# Properties predicted by machine learning

Formula & Symmetry & Functional & Average acoustic velocity [km/s] \\
\hline
BaSb2O4 & I4_1 & ML-r2SCAN meta-GGA & 1.82 \\
Ba6Na6Mo4Pb3O22 & P-1 & ML-r2SCAN meta-GGA & 2.74 \\
Pb2Mg7F18 (lead magnesium fluoride) & P-1 & ML-r2SCAN meta-GGA & 3.23 \\
BaMgMn2Tl2In2S12 & Cm & ML-r2SCAN meta-GGA & 2.21 \\
Y2Ir4SiGa3 & P1 & ML-r2SCAN meta-GGA & 2.07 \\
Pt5ZnCr2 & Cmmm & ML-r2SCAN meta-GGA & 2.60 \\
Ba6Gd2Te3O18 & R-3m & ML-r2SCAN meta-GGA & 3.18 \\
HMnSb & P4/nmm & ML-r2SCAN meta-GGA & 2.32 \\
double perovskite Sr2LuSbO6 & P2_1/c & ML-r2SCAN meta-GGA & 3.87 \\
Ga2GeO5 & P2/m & ML-r2SCAN meta-GGA & 4.22 \\
MgMn6Ge6 & Immm & ML-r2SCAN meta-GGA & 3.64 \\
Y6C2O3N & C2/m & ML-r2SCAN meta-GGA & 4.78 \\
Ca3Zn2Ru2 intermetallic & C2/m & ML-r2SCAN meta-GGA & 2.51 \\
Y2W5 intermetallic & R-3m & ML-r2SCAN meta-GGA & 2.52 \\
C12H6N18OCs2 & C2/c & ML-r²SCAN+rVV10 & 1.79 \\
Zr6Ge6As7Pd18 & C2 & ML-r2SCAN meta-GGA & 2.60 \\
LiMgAsO4 & Cmcm & ML-r2SCAN meta-GGA & 4.47 \\
Sr2Ca6ZnAs10 (strontium calcium zinc arsenide) & Cc & ML-r²SCAN+rVV10 & 2.99 \\
Fe2SrSnN & P4/mmm & ML-r²SCAN+rVV10 & 3.22 \\
Li14Ba14CaN6 (lithium barium calcium nitride) & Fm-3m & ML-r2SCAN meta-GGA & 1.84 \\
bismuth dioxide & I4_1/amd & ML-r2SCAN meta-GGA & 1.92 \\
SrSn5Pd2 intermetallic & Immm & ML-r2SCAN meta-GGA & 1.59 \\
Mn7Sn7H26Au2N4O10 & P-3m1 & ML-r²SCAN+rVV10 & 2.30 \\
MnAl8 & P6/mmm & ML-r2SCAN meta-GGA & 4.28 \\
C5H9Cl2O3V & P3m1 & ML-r²SCAN+rVV10 & 2.18 \\
YNiGa intermetallic & P-62m & ML-r2SCAN meta-GGA & 2.58 \\
bismuth indate & P-1 & ML-r²SCAN+U & 2.49 \\
arsenic dioxide & C2 & ML-r2SCAN meta-GGA & 2.55 \\
BaMnIrP2 (barium manganese iridium phosphide) & I-4m2 & ML-r2SCAN meta-GGA & 2.60 \\
Y8Sc4Te3S & R-3m & ML-r²SCAN+rVV10 & 2.90 \\
SiCr2S4 & Fd-3m & ML-r2SCAN meta-GGA & 3.22 \\
La4In3Fe3NiAu & Pmm2 & ML-r2SCAN meta-GGA & 2.12 \\